A neutral missing Li atom in Li2InSbTe4 in I-42m (Li-rich) was studied in ML-r2SCAN+rVV10, where its energy of formation equals 2.18 eV. Within ML-DFT (r2SCAN), a neutral missing N atom in SnSi2N2 in Cmc21 (N-rich) is found to have an energy of formation of 4.51 eV. Within ML-DFT (r2SCAN), a neutral missing O atom in rhodium molybdenum oxide (RhMo2O6) in P42/mnm (O-rich) is found to have an energy of formation of 3.93 eV. Within ML-r2SCAN+U, a neutral missing Rb atom in RbRu(HPO3)2 in Fddd (Rb-rich) is found to have an energy of formation of 3.65 eV. Within ML-DFT (r2SCAN), a neutral B vacancy in Ni4ZnB in Immm (B-rich) is found to have an energy of formation of 1.50 eV. A neutral Cr vacancy in Rb3Sc2CrS6 in C2/m (Cr-rich) was studied in ML-DFT (r2SCAN), where its energy of formation equals 5.68 eV. Within ML-r2SCAN+rVV10, a neutral missing Te atom in CsGd2CuTeS3 in Cmcm (Te-rich) is found to have an energy of formation of 3.77 eV. Within ML-r2SCAN+rVV10, a neutral missing Be atom in potassium beryllium arsenide (K2Be5As4) in Cmcm (Be-rich) is found to have an energy of formation of 1.40 eV.